Values estimated by a neural network for known or invented materials (not first-principles results).

We ran ML-r²SCAN+rVV10 on monolayer PtSe2 on Ag(111) and found that its unrelaxed work of separation is 0.90 J/m².
When SrGaBH2O5 (No. 31) is calculated with ML-HSE06, the predicted band gap is 5.87 eV.
When Pd8Ga2Se(20-1) (No. 12) is calculated with ML-r2SCAN, the adsorption energy of NH2 by r2SCAN is 0.10 eV.
We ran ML-r2SCAN on Hf2Pb4Ta2O13(110) (No. 20) and found that its surface energy is 0.97 J/m².